Machine-learning estimates for real and hypothetical materials

With ML-r2SCAN with HSE06 band edges, we obtain for the Va_{Be} defect in CrBeEr3S7 in P6_3, no. 173 (at the allowed chemical potentials that minimize its formation energy) (remark: further charges may be stable) a defect formation energy at mid-gap of 1.14 eV. Calculations on the Sb_{Sn} defect in Sn7TiO16 in Immm, no. 71 with an ML model of the study of a defect (r2SCAN, against HSE06's band edges) (remark: further charges may be stable) yield a defect formation energy E_f (E_F at midgap, most favorable chemical potentials) of -1.27 eV. With ML-r2SCAN with HSE06 band edges, we obtain for the Ga_{Y} defect in NbYO4 in I4_1/a, no. 88 (at the allowed chemical potentials that minimize its formation energy) (remark: further charges may be stable) a defect formation energy at mid-gap of 1.43 eV. With ML-r2SCAN+rVV10 with HSE06 band edges, we obtain for the Va_{Mg} defect in Ca2MgTe3 in Cc, no. 9 (at the allowed chemical potentials that minimize its formation energy) (remark: further charges may be stable) a defect formation energy at mid-gap of 1.28 eV. Calculations on interstitial H in CrP3O9 in P-6c2 with an ML model of the study of a defect (r2SCAN, against HSE06's band edges) (remark: further charges may be stable) yield a defect formation energy E_f (E_F at midgap, most favorable chemical potentials) of 1.37 eV. With ML-r2SCAN with HSE06 band edges, we obtain for the Mg_{Ga} defect in Al3GaN4 in Pm, no. 6 (at the allowed chemical potentials that minimize its formation energy) (remark: further charges may be stable) a defect formation energy at mid-gap of 0.54 eV. With ML-r2SCAN+rVV10 with HSE06 band edges, we obtain for In on Cd's site in MgCd3Te4 in P-43m (in the growth that favours it most) (remark: further charges may be stable) a defect formation energy at mid-gap of 0.01 eV. With ML-r2SCAN with HSE06 band edges, we obtain for the Nd_{Sr} defect in Sr2RaO3 in Immm, no. 71 (at the allowed chemical potentials that minimize its formation energy) (remark: further charges may be stable) a defect formation energy at mid-gap of -1.35 eV. Calculations on the Cl_{O} defect in Ag2Zn5TiTa2Na4O15 in C2/m, no. 12 (at the allowed chemical potentials that minimize its formation energy) with ML-r2SCAN with HSE06 band edges (remark: further charges may be stable) yield a defect formation energy at mid-gap of 2.03 eV. Calculations on the Ge_{B} defect in BaGaBO3F2 in P6_3/m, no. 176 (at the allowed chemical potentials that minimize its formation energy) with ML-r2SCAN with HSE06 band edges (remark: further charges may be stable) yield a defect formation energy at mid-gap of 1.71 eV. Calculations on the Va_{S} defect in Ga2Sr3S6 in C2/c, no. 15 (at the allowed chemical potentials that minimize its formation energy) with ML-r2SCAN with HSE06 band edges (remark: further charges may be stable) yield a defect formation energy at mid-gap of 1.40 eV. With an ML model of the study of a defect (r2SCAN+rVV10, against HSE06's band edges), we obtain for the As_{Ge} defect in Ge4TeSe3 in Pmn2_1, no. 31 (remark: further charges may be stable) a defect formation energy E_f (E_F at midgap, most favorable chemical potentials) of 0.76 eV. Calculations on the Va_{Al} defect in AlInSr2O5 in I4/mmm, no. 139 (at the allowed chemical potentials that minimize its formation energy) with ML-r2SCAN with HSE06 band edges (remark: further charges may be stable) yield a defect formation energy at mid-gap of 2.15 eV. Calculations on Zn on Sn's site in MgBeSn2As4 in I-4 with an ML model of the study of a defect (r2SCAN+rVV10, against HSE06's band edges) (remark: further charges may be stable) yield a defect formation energy E_f (E_F at midgap, most favorable chemical potentials) of 0.87 eV. Calculations on Pu on Pd's site in PdGeS3 in C2/m with an ML model of the study of a defect (r2SCAN+rVV10, against HSE06's band edges) (remark: further charges may be stable) yield a defect formation energy E_f (E_F at midgap, most favorable chemical potentials) of 1.42 eV. Calculations on a substitutional vanadium impurity at the Ti site in TiY2O5 in Pnma, no. 62 (at the allowed chemical potentials that minimize its formation energy) with ML-r2SCAN with HSE06 band edges (remark: further charges may be stable) yield a defect formation energy at mid-gap of -0.25 eV.